Estimates, from a fitted model

For each compound: ML-estimated band gap [eV]; ML-estimated Debye characteristic temperature [K]; ML-estimated melting point [kelvins]; ML-estimated enthalpy of formation ΔH_f [eV/atom]; ML-estimated mean atomic volume [Å^3]
BaBiCl0.94Br0.06O2: 3.60, 200, 1325, -2.2, 21.7
AlAs$_{2}$CuSe$_{6}$: 1.34, 190, 767, -0.37, 24.3
GdAl$_{3}$Bi$_{4}$O$_{12}$ (gadolinium aluminum bismuth oxide): 3.73, 370, 1483, -2.4, 13.08
Ag$_{3}$CdCl$_{3}$Cs$_{6}$F$_{8}$: 3.76, 170, 807, -2.2, 24.3
Ba$_{0.9}$Sr$_{0.1}$CeO$_{3}$ (barium strontium cerium oxide): 3.99, 370, 2200, -3.5, 16.86
K$_{2}$S$_{0.8}$O$_{0.2}$: 2.24, 240, 1039, -1.3, 30.9
Na$_{2}$NiSn$_{3}$S$_{8}$ (sodium nickel tin sulfide): 1.53, 240, 959, -0.71, 22.6
Ba$_{0.03}$Sr$_{2.97}$SiSb$_{2}$Se$_{8}$: 1.39, 200, 1140, -1.2, 27.9
K$_{2}$Cd$_{2.85}$Zn$_{0.15}$Te$_{4}$ (potassium cadmium zinc telluride): 2.17, 140, 1032, -0.76, 34.2
Ba$_{1.8}$Sr$_{0.2}$Nd$_{2}$Ti$_{2}$Cu$_{2}$O$_{11}$: 1.94, 440, 1897, -3.0, 12.64
CaHfSe3: 1.55, 240, 1608, -1.8, 24.9
Cl$_{2}$LiO$_{2}$Sn$_{2}$: 3.03, 210, 744, -1.6, 20.2
AsBa$_{2}$O$_{6}$Sm: 4.51, 440, 2080, -3.0, 14.75
Pb0.48Ge0.52Se: 0.79, 170, 915, -0.41, 26.0
Ga$_{2}$MoS$_{10}$Se$_{2}$: 1.75, 210, 788, -0.47, 24.1
Ba$_{4}$Cl$_{2}$MoN$_{4}$: 2.49, 210, 1396, -1.5, 23.7
Sm$_{0.9}$La$_{0.1}$PS$_{4}$: 3.02, 270, 1271, -1.3, 23.4
Mn2Se3O8: 3.87, 290, 947, -1.3, 14.55
SmHg3P3: 0.57, 200, 980, -0.42, 22.8
AgYGeO4: 3.44, 340, 1501, -2.3, 14.12
K$_{2}$ZnSn$_{1.7}$Si$_{0.3}$Se$_{6}$: 2.00, 170, 927, -0.8, 29.7
KEuSi$_{0.25}$Ge$_{0.75}$S$_{4}$: 1.74, 210, 1136, -1.4, 25.2
K$_{3}$V$_{3}$Cr$_{2}$S$_{12}$ (potassium vanadium chromium sulfide): 0.86, 240, 1089, -1.1, 23.0
CdGaSbSe: 0.99, 220, 1138, -0.43, 28.1